Estimates, from a fitted model

# ML-estimated bulk modulus [GPa]; ML-estimated Debye temperature [K]
Ti2AlO 150, 590
AlS$_2$ (P6$_3$/mmc, #194) 46, 390
Ba2LaCu4Sb5 58, 240
MgO$_8$P$_2$Sr$_2$ 80, 470
Sr2FeReO6 (Fm-3m) 170, 400
AuI$_3$ 13, 100
Cs$_{0.8}$Rb$_{0.2}$MnS$_4$ 17, 180
Fe3La6O15Sc 140, 420
Bi$_2$GdK (P4/nmm, #129) 30, 140
AlCTaTi 190, 530
Zr$_{0.81}$Y$_{0.19}$O$_{1.971}$ 170, 550
Co0.99Ca0.01O2H2 53, 450
DyPtSb 120, 250
Co$_2$O$_4$Sc 200, 540
CuAsSe$_{0.05}$Te$_{0.95}$ 49, 220
CaO$_2$ 110, 560
ScB$_{0.99}$Gd$_{0.01}$O$_3$ 170, 720
O$_{12}$Sc$_2$Te$_3$ 130, 490
FKMnO$_3$Si 79, 460
FeHgO$_2$ 100, 240
Sc2SrSnO6 (P21/c) 160, 540
BaFe$_{1.87}$Co$_{0.13}$As$_2$ 69, 300
GdNi3C0.0875B0.2625 140, 320
MoS$_4$Zn 26, 240
Mn2SbO5 160, 480
LiBi2O6 100, 350
P2CO 12, 240
N$_4$Ni$_4$Si (P6$_3$mc, #186) 210, 560
Br$_6$Ce$_2$O$_{19}$ 30, 240
BaCsMnO$_8$Y$_3$ (I4/mmm, #139) 120, 380
Hf$_{0.98}$Zr$_{0.02}$C$_{0.967}$ 240, 570
Bi$_2$Ni$_3$Te$_2$ 54, 170